Estimates from a network trained on simulations for known or invented materials (not first-principles results).

We ran ML-r²SCAN with spin–orbit coupling on Ca3SrS4 in Cmmm and found that its r2SCAN gap with the coupling is 2.7 eV. When YGa2AlS6 in C2/c is calculated with ML-r²SCAN with spin–orbit coupling, the r2SCAN gap with the coupling is 2.1 eV. We ran ML-r²SCAN with spin–orbit coupling on C9H20P2Ge4 in #36 and found that its r2SCAN gap with the coupling is 3.2 eV. When Al2Ge2Se5 in #12 is calculated with ML-r²SCAN with spin–orbit coupling, the r2SCAN gap with the coupling is 0.7 eV. We ran ML-r²SCAN with spin–orbit coupling on Sr4OSe2S in Imma and found that its r2SCAN gap with the coupling is 2.7 eV. When H12O2Se6 in #2 is calculated with ML-r²SCAN with spin–orbit coupling, the r2SCAN gap with the coupling is 2.0 eV. We ran ML-r²SCAN with spin–orbit coupling on C36H42Cr in Cm and found that its r2SCAN gap with the coupling is 1.8 eV. When BiCdCsTe3 in #11 is calculated with ML-r²SCAN with spin–orbit coupling, the r2SCAN gap with the coupling is 0.8 eV. We ran ML-r²SCAN with spin–orbit coupling on RbKNiH2 in I4mm and found that its r2SCAN gap with the coupling is 1.0 eV. We ran ML-r²SCAN with spin–orbit coupling on FrSe3YZn in #63 and found that its r2SCAN gap with the coupling is 2.5 eV. We ran ML-r²SCAN with spin–orbit coupling on B3CoKO6 in #20 and found that its r2SCAN gap with the coupling is 2.7 eV. We ran ML-r²SCAN with spin–orbit coupling on Ba4OSSe2 in #74 and found that its r2SCAN gap with the coupling is 2.2 eV. When C3H6PbI2OS2 in C2/c is calculated with ML-r²SCAN with spin–orbit coupling, the r2SCAN gap with the coupling is 2.0 eV. We ran ML-r²SCAN with spin–orbit coupling on PtH14Sn10O4 in C2/c and found that its r2SCAN gap with the coupling is 1.3 eV. When C12H15Cl2NO4 in P-1 is calculated with ML-r²SCAN with spin–orbit coupling, the r2SCAN gap with the coupling is 3.0 eV. We ran ML-r²SCAN with spin–orbit coupling on Cu2O2STeY2 in #99 and found that its r2SCAN gap with the coupling is 1.4 eV.